Crystal & Symmetry & System & Functional & Remark & Result \\
\hline
Zr3Cu4Si2 on AlN(000-1) & - & - & ML-r2SCAN meta-GGA & - & interface energy 1.7 J/m² \\
HfNd$_{2}$O$_{9}$Ti$_{2}$ & C2/m, monoclinic & $\mathrm{V_{Hf}}$ defect & ML-r2SCAN with HSE06 band edges & further charges may be stable; 4f levels left out & transition level above valence band (0/-1) 1.4 eV \\
Mn$_{3}$O$_{9}$Sc$_{2}$V & C2/c, monoclinic & 300 K & ML-r2SCAN+U & - & isotopically pure lattice thermal conductivity 6 W/(m K) \\
Re(10$\bar{1}$0)/single-layer SnS$_{2}$ junction & - & - & ML-r2SCAN+rVV10 with HSE06 band edges & this method failed a lab check & electron barrier 0.9 eV \\
NiPdTi & P6$_{3}$/mmc, hexagonal & (11$\bar{2}$4) facet & ML-r2SCAN meta-GGA & - & work function 4.2 eV \\
LiS$_{2}$TaTe$_{3}$ & P$\bar{3}$m1, trigonal & - & ML-r2SCAN+rVV10 & - & plasma frequency 2.6 eV \\
Si$_{3}$N$_{4}$(10$\bar{1}$0) [P31c] grown on NbGa$_{3}$(001) [I4/mmm] & - & - & ML-r2SCAN+rVV10 & this method failed a lab check & work of separation 2.5 J/m² \\
amorphous Al76Zr22Nb2 oxide & - & - & ML-r2SCAN meta-GGA & a learned potential made the glass & static dielectric constant 12 \\